| formula | method | remark | formation energy [eV/atom] |
|---|---|---|---|
| amorphous Si39Co42H11N8 at 2.366 g/cm³ | ML-r2SCAN+rVV10 | a learned potential made the glass | -0.09 |
| Te-Sb-S-Ge glass (19 at.% Sb, 7 at.% S and 5 at.% Ge, balance Te) | ML-r2SCAN+rVV10 | a learned potential made the glass | 0.03 |
| silicon bismuth titanium niobium oxide glass (Si$_{0.59}$Bi$_{0.27}$Ti$_{0.08}$Nb$_{0.06}$O$_{1.895}$) | ML-r2SCAN+rVV10 | a learned potential made the glass | -2.61 |
| amorphous Co75Ta12Ga13 | ML-r²SCAN | a learned potential made the glass | 0.03 |
| amorphous Si41Ca25B19Al15 oxynitride with 54% N | ML-r2SCAN+rVV10 | a learned potential made the glass | -2.03 |
| amorphous Hf78Pt22 oxide | ML-r2SCAN+rVV10 | a learned potential made the glass | -3.24 |
| Zr-P-O glass (cation ratio Zr:P = 83:17) | ML-r2SCAN+rVV10 | a learned potential made the glass | -3.45 |
| B-Si-O glass (33 at.% Si and 6 at.% O, balance B, ρ = 2.314 g/cm³) | ML-r2SCAN+rVV10 | a learned potential made the glass | 0.07 |
| amorphous Ge41Si34P25 oxide | ML-r2SCAN+rVV10 | a learned potential made the glass | -2.26 |
| amorphous Al65Ni35 oxide | ML-r2SCAN+rVV10 | a learned potential made the glass | -2.78 |
| amorphous S51Nb34In15 oxide | ML-r2SCAN+rVV10 | a learned potential made the glass | -2.20 |
| amorphous Si54Ba38Zr8 oxynitride with 16% N | ML-r2SCAN+rVV10 | a learned potential made the glass | -2.89 |
| amorphous Si52Al40P8 oxide | ML-r2SCAN+rVV10 | a learned potential made the glass | -2.98 |
| Mo-Al-N glass (24 at.% Al and 7 at.% N, balance Mo) | ML-r²SCAN | a learned potential made the glass | 0.04 |
| Te-P-Sb-Ge glass (35 at.% P, 21 at.% Sb and 6 at.% Ge, balance Te) | ML-r2SCAN+rVV10 | a learned potential made the glass | 0.08 |
| amorphous Si55B34Y11 oxynitride with 11% N | ML-r2SCAN+rVV10 | a learned potential made the glass | -2.69 |